Estimates, from a fitted model

# ML-estimated formation enthalpy [eV/atom]
Cr1 H2 O4 = -1.32
Sc₀.₆Al₀.₄N = -1.90
Cu1 Pt2 (I4/mmm) = -0.06
Te9 Y8 (R3̄m) = -1.69
Hf2 Nd2 S7 = -2.10
lead chloride iodide = -0.92
K1.8Rb0.2S (Fm-3m) = -1.33
CoS₀.₈₄₅₅O₀.₀₄₄₅ = -0.52
B1 Fe1 S3 = -0.57
Cs18ScGa3Sb9P = -0.61
NiIn3 = -0.17
Ho2 O13 Se5 = -1.73
I2O3 = -0.36
Ba1 O3 = -1.63
Ag2 Fe1 Ge1 S4 = -0.42
Li2P = -0.72